Estimated by a model fitted to DFT

Compound & Functional & Remark & Work of separation [J/m2] \\
\hline
tungsten carbide (11-20) on potassium hexachloroplatinate (100) & ML-predicted r2SCAN+rVV10 & this method failed a lab check: work of separation & 0.95 \\
zirconium (0001) on titanium (10-11) & ML-predicted r2SCAN+rVV10 & - & 3.92 \\
P63/mmc Be(0001) on F-43m GaAs(111)A & ML-predicted r2SCAN+rVV10 & this method failed a lab check: work of separation & 1.18 \\
molybdenum digermanide (101) on tantalum (110) & ML-predicted r2SCAN+rVV10 & - & 4.11 \\
lutetium tantalate (010) on CaZnF4 (112) & ML-predicted r2SCAN+rVV10 & - & 1.28 \\
neodymium monosulfide (100) on strontium selenide (100) & ML-predicted r2SCAN+rVV10 & this method failed a lab check: work of separation & 0.48 \\
scandium dodecaboride (100) on aluminum (111) & ML-predicted r2SCAN+rVV10 & - & 2.73 \\
NdCd (110) on SrMg (100) & ML-predicted r2SCAN+rVV10 & - & 1.39 \\